Estimated by a model fitted to DFT

| Compound | Functional | Remark | Work of separation [J/m²] |
|---|---|---|---|
| rhombohedral Pt<sub>3</sub>Te<sub>4</sub>(0001)/tetragonal BaNb<sub>4</sub>O<sub>6</sub>(001) interface | ML-estimated r²SCAN+rVV10 | - | 0.8 |
| face-centered cubic Al(110)/cubic Ni<sub>3</sub>Ge(110) interface | ML-estimated r²SCAN+rVV10 | - | 4.5 |
| cubic YIr<sub>2</sub>(111)/hexagonal MoTe<sub>2</sub>(0001) interface | ML-estimated r²SCAN+rVV10 | this method failed a lab check: work of separation | 1.7 |
| quartz-type AlAsO<sub>4</sub>(01-12)/ε-ZnO<sub>2</sub>H<sub>2</sub>(001) interface | ML-estimated r²SCAN+rVV10 | - | 1.7 |
| tetragonal W<sub>2</sub>B(001)/TiO<sub>2</sub>(100) (P4<sub>2</sub>/mnm) interface | ML-estimated r²SCAN+rVV10 | this method failed a lab check: work of separation | 2.4 |
| D019 Ti<sub>3</sub>Al(10-10)/cubic VN(100) interface | ML-estimated r²SCAN+rVV10 | - | 3.7 |
| tetragonal AgLaOS(001)/hexagonal SrAgP(10-10) interface | ML-estimated r²SCAN+rVV10 | - | 1.3 |
| trigonal PtSe<sub>2</sub>(0001)/cubic LaZn(110) interface | ML-estimated r²SCAN+rVV10 | - | 1.5 |
| D019 Ti<sub>3</sub>Al(10-10)/cubic TiN(100) interface | ML-estimated r²SCAN+rVV10 | - | 3.2 |
| D0a Cu<sub>3</sub>Al(100)/D03 LaMg<sub>3</sub>(110) interface | ML-estimated r²SCAN+rVV10 | - | 2.3 |
| rutile-type IrO<sub>2</sub>(100)/monoclinic VS<sub>4</sub>(11-1) interface | ML-estimated r²SCAN+rVV10 | this method failed a lab check: work of separation | 0.8 |
| Hf(0001) on VB(111) (CrB structure) | ML-estimated r²SCAN+rVV10 | this method has passed no lab check, and failed one on pairs that react | 4.6 |
| hexagonal WB<sub>2</sub>(0001)/hexagonal Ta<sub>2</sub>GaC(0001) interface | ML-estimated r²SCAN+rVV10 | - | 6.7 |
| P-3m1 TiTe2(0001) on Pa-3 ZnSe2(100) | ML-estimated r²SCAN+rVV10 | this method failed a lab check: work of separation | 0.3 |
| hexagonal AlN(10-10)/orthorhombic TcP<sub>3</sub>(100) interface | ML-estimated r²SCAN+rVV10 | - | 2.3 |
| cubic TiC(100)/orthorhombic Ni<sub>2</sub>Si(001) interface | ML-estimated r²SCAN+rVV10 | - | 2.9 |
| P4/mmm FePd(101) on P4/mmm CuAu(110) | ML-estimated r²SCAN+rVV10 | - | 3 |
| orthorhombic YGe<sub>3</sub>(010)/rhombohedral CaCN<sub>2</sub>(11-20) interface | ML-estimated r²SCAN+rVV10 | this method failed a lab check: work of separation | 0.9 |
| hexagonal CaAgAs(10-10)/tetragonal AgYTe<sub>2</sub>(001) interface | ML-estimated r²SCAN+rVV10 | - | 1.1 |
| cubic ErSb(100)/cubic MgAu(110) interface | ML-estimated r²SCAN+rVV10 | - | 1.2 |
| B2 PrCd(100)/cubic SiGe(110) interface | ML-estimated r²SCAN+rVV10 | this method failed a lab check: work of separation | 2.6 |
| Aem2 Ta3S2(010) on Pm-3m TbHg(100) | ML-estimated r²SCAN+rVV10 | - | 2.3 |
| cubic Ge(110)/tetragonal Li<sub>2</sub>CN<sub>2</sub>(101) interface | ML-estimated r²SCAN+rVV10 | - | 0.5 |
| P21/c As2S3(010) on Fm-3m GeTe(111) | ML-estimated r²SCAN+rVV10 | - | 0.3 |